Read every value below as a machine-learned estimate of what the stated method would give, not as a calculation or measurement. Some random noise has been added.

As for one ruthenium atom in an interstitial position at the Ti2N/Ge(111) interface (remark: an idealized interface), the segregation energy (energy change on moving the dopant from inside the semiconductor to its most stable interface site) with surrogate r²SCAN comes out at -2.2 eV.
For the B–Re complex (Bᵢ–Re(Zr)) in HZO (Pc, ordered arrangement of the alloy atoms), we find the surrogate HSE06 pairing energy for neutral pair from neutral constituents (energy released on pairing) to be about 4.0 eV.
For reference, the surrogate r²SCAN segregation energy (negative when the best interface site is more stable than a site inside the semiconductor) for a single zinc atom replacing Si placed at the TiPt3-on-Si(110) interface (remark: an idealized interface) is -1.78 eV.
Within the surrogate HSE06 approximation, the binding energy (positive if they attract) (between neutral defects) for C on O's site next to Zr on Al's site in theta-Al2O3 (C2/m) takes the value 3.0 eV.
The short answer is that the surrogate HSE06 binding energy Eb (neutral pair from neutral constituents, positive = bound) for F on Si's site next to vanadium on Si's site in zinc-blende SiGe (F-43m, an ordered alloy) is 0.9 eV.
The value we adopt for the surrogate HSE06 E_bind (positive = bound) for neutral defects of the Co_{Ge}–W_{Ge} center in germanium (Ge) is 1.0 eV.
Result for interstitial Fe next to interstitial Mn in diamond-cubic Ge (Fd-3m), surrogate HSE06 level, binding energy (positive if they attract) (between neutral defects): 2.2 eV.
Using surrogate r²SCAN, we find that the bulk-to-interface transfer energy (dopant energy at the best interface site minus that in the semiconductor) for an interface between K and Si(111) containing boron substituting for Si (remark: an idealized interface) is -0.23 eV.
The E_b (positive = bound) for neutral pair from neutral constituents for the F(O)-Cr(La) associate in hexagonal La2O3 (P-3m1, No. 164), according to surrogate HSE06, is about 0.3 eV.
